# Output of a DFT surrogate for real and hypothetical materials (not simulated directly)

GaAs1−xPx (x = 0.0625)/InP grown on GaSb(001)
functional: ML-HSE06 + spin-orbit coupling
estimated energy gap of GaAs0.9375P0.0625: 0.26 eV

In0.1875Al0.75Ga0.0625As/InxAl1−xP (x = 0.8125) grown on GaAs(001)
functional: ML-HSE06 + spin-orbit coupling
estimated energy gap of In0.1875Al0.75Ga0.0625As: 1.8 eV

In0.125Ga0.875As0.8125P0.1875/ZnSe1−xTex (x = 0.3125) grown on GaAs(110)
functional: ML-HSE06 + spin-orbit coupling
estimated energy gap of In0.125Ga0.875As0.8125P0.1875: 1.3 eV

Al0.875Ga0.125Sb/In0.375Ga0.625As0.5Sb0.5 on In0.75Al0.25As(001)
functional: ML-HSE06 + spin-orbit coupling
estimated energy gap of Al0.875Ga0.125Sb: 1.2 eV

In0.125Ga0.875As0.125Sb0.875/Zn0.5625Mg0.4375Se on AlAs0.375Sb0.625(001)
functional: ML-HSE06 + spin-orbit coupling
estimated energy gap of In0.125Ga0.875As0.125Sb0.875: 0.49 eV

Hg0.3125Zn0.6875Se0.8125Te0.1875/In0.375Al0.625As0.75Sb0.25 grown on In0.25Al0.75Sb(110)
functional: ML-HSE06 + spin-orbit coupling
estimated energy gap of Hg0.3125Zn0.6875Se0.8125Te0.1875: 0.39 eV

InxAl1−xAs (x = 0.75)/GaP1−xSbx (x = 0.6875) grown on GaSb(001)
functional: ML-HSE06 + spin-orbit coupling
estimated energy gap of In0.75Al0.25As: 0.6 eV

InAs/ZnxMg1−xSe (x = 0.375) grown on In0.5625Ga0.4375As(001)
functional: ML-HSE06 + spin-orbit coupling
estimated energy gap of InAs: 0.34 eV

Ge/Si0.5625Ge0.4375 on Si0.25Ge0.75(001)
functional: ML-HSE06 + spin-orbit coupling
estimated energy gap of Ge: 0.7 eV

Si1−xGex (x = 0.4375)/GaSb grown on Si0.75Ge0.25(001)
functional: ML-HSE06 + spin-orbit coupling
estimated energy gap of Si0.5625Ge0.4375: 1.0 eV

InxGa1−xAs (x = 0.0625)/InxGa1−xSb (x = 0.1875) grown on InP(110)
functional: ML-HSE06 + spin-orbit coupling
estimated energy gap of In0.0625Ga0.9375As: 0.50 eV

ZnxMg1−xS (x = 0.625)/AlxGa1−xAs (x = 0.1875) grown on GaAs(001)
functional: ML-HSE06 + spin-orbit coupling
estimated energy gap of Zn0.625Mg0.375S: 3.3 eV

InP/In0.3125Ga0.6875As0.4375Sb0.5625 grown on In0.25Al0.75As(001)
functional: ML-HSE06 + spin-orbit coupling
estimated energy gap of InP: 1.4 eV

AlAs0.625Sb0.375/Al0.6875Ga0.3125As on GaAs(001)
functional: ML-HSE06 + spin-orbit coupling
estimated energy gap of AlAs0.625Sb0.375: 1.2 eV

AlxGa1−xAs (x = 0.5)/CdS grown on AlSb(001)
functional: ML-HSE06 + spin-orbit coupling
estimated energy gap of Al0.5Ga0.5As: 0.6 eV

HgxMg1−xS (x = 0.25)/InAs1−xPx (x = 0.5) grown on InP(001)
functional: ML-HSE06 + spin-orbit coupling
estimated energy gap of Hg0.25Mg0.75S: 2.7 eV